Estimates from a network trained on simulations for materials that may not exist.

* MgZn₂Te₃ in No. 44, native Te interstitial (Teᵢ): ML-r2SCAN with HSE06 band edges (remark: further charges may be stable) (+/0) defect level above the top of the valence band 0.34 eV
* amorphous Al56Te44 oxynitride with 34% N: ML-HSE06 (remark: a learned potential made the glass) predicted band gap including tail states 2.91 eV